Rough figures, taken from calculations and perturbed at random

Compound & Space group & Case & Theory & Remark & Result \\
\hline
wurtzite GaN & - & tin incorporated on the gallium sublattice complexed with phosphorus incorporated on the nitrogen sublattice & approximate hybrid DFT (HSE06) & - & pairing energy (positive means attraction) for neutral pair from neutral constituents 0.52 eV \\
monoclinic HfO$_{2}$ & P2$_{1}$/c & interstitial lithium atom complexed with lanthanum incorporated on the hafnium sublattice & approximate hybrid DFT (HSE06) & - & pairing energy (positive means attraction) for La$_\text{Hf}$ (q = 0) + Li$_\text{i}$ (q = +1) → (La$_\text{Hf}$-Li$_\text{i}$) (q = +1) -0.08 eV \\
4H-SiC & - & vacancy on the carbon sublattice complexed with chlorine incorporated on the carbon sublattice & approximate hybrid DFT (HSE06) & Cl_C–v_C(0) has rearranged away from the named sites & pairing energy (positive means attraction) for neutral pair from neutral constituents 3.15 eV \\
sapphire (Al$_{2}$O$_{3}$) & - & zirconium incorporated on the aluminum sublattice complexed with chlorine incorporated on the oxygen sublattice & approximate hybrid DFT (HSE06) & - & pairing energy (positive means attraction) for Cl$_\text{O}$ (q = +1) + Zr$_\text{Al}$ (q = 0) → (Cl$_\text{O}$-Zr$_\text{Al}$) (q = +1) 0.21 eV \\